Calculated results with some random noise added

Formula & Symmetry & Case & Functional & Remark & Result \\
\hline
hexagonal boron nitride & - & C(B)-Hᵢ complex & approximate HSE06 hybrid DFT & - & binding energy Eb ((C(B)–Hᵢ)× from C(B)• + Hᵢ′, positive if bound) 2.55 eV \\
zinc-blende GaAs & F-43m & In on Ga's site next to Si on As's site & approximate HSE06 hybrid DFT & In_Ga–Si_As(0) may not be converged & (−/0) level's depth below the conduction band minimum 1.43 eV \\
diamond-cubic elemental silicon & - & silicon-vacancy-assisted migration of silicon-site arsenic, net charge 0, unpaired electrons: 1 & approximate r2SCAN meta-GGA & - & migration energy (Em) for three-dimensional transport 0.64 eV \\
3C-carborundum & - & N(C)-Hᵢ complex & approximate HSE06 hybrid DFT & - & binding energy Eb (neutral pair from neutral constituents, positive if bound) 1.63 eV \\
indium gallium zinc oxide (InGaZnO₄) & P2/m & Mg(Zn)-Hᵢ complex, chemically ordered alloy & approximate HSE06 hybrid DFT & - & binding energy Eb ((Mg(Zn)–Hᵢ)• from Mg(Zn)× + Hᵢ•, positive if bound) 0.2 eV \\
HfZrO4 & Pc & Sr on Hf's site next to Y on Hf's site, an ordered alloy & approximate HSE06 hybrid DFT & the host may rearrange around Sr_Hf–Y_Hf(+1); the host may rearrange around Sr_Hf(+1) & binding energy Eb ((Sr(Hf)–Y(Hf))• from Sr(Hf)• + Y(Hf)×, positive if bound) 0.4 eV \\
α-quartz silicon dioxide & - & Bᵢ migration, singly negative & approximate r2SCAN meta-GGA & The r2SCAN search in the smaller supercell gave a path whose top lies 0.4 eV above this path's highest saddle in that same cell & migration energy (Em) for three-dimensional transport 3.16 eV \\
GaP & F-43m & N migration by the vacancy mechanism, zinc-blende, on P's site, paired with a vacancy of P, charge +1 & approximate r2SCAN meta-GGA & At the lowest form or the saddle a carrier is only weakly bound, and spreads over much of the supercell & migration energy (Em) for three-dimensional transport 2.79 eV \\
bixbyite indium sesquioxide & Ia3̄ & F(O)-V(O) complex & approximate HSE06 hybrid DFT & - & binding energy Eb (Fermi energy at mid-gap, positive if bound) -0.51 eV \\
2H-MoS2 & P63/mmc & W on Mo's site next to a vacancy of S & approximate HSE06 hybrid DFT & - & (−/0) level relative to the valence band maximum 0.89 eV \\
cubic scandium(III) oxide & Ia3̄ & F(O)-F(O) complex & approximate HSE06 hybrid DFT & - & (2−/−) level relative to the valence band maximum 5.7 eV \\
theta-aluminium oxide & C2/m & Ga(Al)-V(O) complex & approximate HSE06 hybrid DFT & Ga_Al–v_O(+2) has rearranged away from the named sites & binding energy Eb ((Ga(Al)–V(O))•• from Ga(Al)× + V(O)••, positive if bound) 0.2 eV \\
o-hafnium dioxide & Pca2₁ & C(O)-Mg(Hf) complex & approximate HSE06 hybrid DFT & - & (−/+) level relative to the valence band maximum 3.1 eV \\
CuAu-I ordered InGaAs₂ & P4̄m2 & Te(As)-Te(As) complex, chemically ordered alloy & approximate HSE06 hybrid DFT & - & binding energy Eb ((Te(As)–Te(As))•• from Te(As)• + Te(As)•, positive if bound) -0.47 eV \\
w-aluminium nitride & - & Y(Al)-V(Al) complex & approximate HSE06 hybrid DFT & Y_Al–v_Al can rearrange into a lower defect & (2−/−) level relative to the valence band maximum 2.7 eV \\
antiferrodistortive strontium titanium oxide & - & Mg(Ti)-Sc(Ti) complex & approximate HSE06 hybrid DFT & sensitive to the host's soft mode; the perfect host can distort, which the reference lacks; Mg_Ti–Sc_Ti(0) has rearranged away from the named sites; the host may rearrange around Mg_Ti–Sc_Ti(0); Mg_Ti–Sc_Ti(-1) has rearranged away from the named sites; the host may rearrange around Mg_Ti–Sc_Ti(-1) & (−/0) level relative to the valence band maximum 0.72 eV \\
zinc-blende GaSb & F-43m & Be on Ga's site next to a vacancy of Ga & approximate HSE06 hybrid DFT & at or just beyond a band edge in HSE06 & (4−/3−) level relative to the valence band maximum 0.74 eV \\
bixbyite yttrium(III) oxide & - & Zrᵢ migration, doubly positive & approximate HSE06 hybrid DFT & If the spin changes on the way, to 2 unpaired electrons, the barrier in r2SCAN could be as low as 2.01 eV; If the spin changes on the way, to 2 unpaired electrons, the barrier in HSE06 could be as low as 1.94 eV & migration energy (Em) for three-dimensional transport 2.22 eV \\
rocksalt zirconium mononitride & - & zirconium-vacancy-assisted migration of zirconium-site aluminum & approximate r2SCAN meta-GGA & The lowest form has the vacancy as far from the guest as the definition allows, so they may repel, and be kept together only by the definition & migration energy (Em) for three-dimensional transport 4.33 eV \\
Si2N2O & Cmc21 & Cr migration by the interstitial mechanism, orthorhombic, charge +1, unpaired electrons: 5 & approximate HSE06 hybrid DFT & - & migration barrier along [0 0 1] 0.8 eV \\
zinc-blende InP & F-43m & Mg on In's site next to a vacancy of P & approximate HSE06 hybrid DFT & - & binding energy Eb (neutral pair from neutral constituents, positive if bound) 1.67 eV \\
zincblende cadmium(II) telluride & - & Crᵢ migration, singly positive, unpaired electrons: 5 & approximate HSE06 hybrid DFT & The lowest form's or the saddle's largest moves, in the smaller cell and then in HSE06, add up to over 0.8 Å, so HSE06's value is less sure & migration energy (Em) for three-dimensional transport 0.27 eV \\
ZnTe & F-43m & Si migration by the interstitial mechanism, zinc-blende, charge +2 & approximate r2SCAN meta-GGA & - & migration energy (Em) for three-dimensional transport 0.92 eV \\
zinc-blende AlAs & F-43m & Be on Al's site next to O on As's site & approximate HSE06 hybrid DFT & - & binding energy Eb (Fermi energy at mid-gap, positive if bound) 0.77 eV \\